ML-RPBE gives the Ta2Nb5W(101) surface (space group I4/mmm) a RPBE ΔE_ads(*C) of 0.71 eV.